According to ML-r²SCAN, rhombohedral Mg3As2 in R-3c, #167 has a high-frequency dielectric constant ε∞ (r2SCAN) of 8.5.
At the ML-HSE06 level, orthorhombic RbCdGaF6 in Imma, #74 shows an ε_inf of 2.06.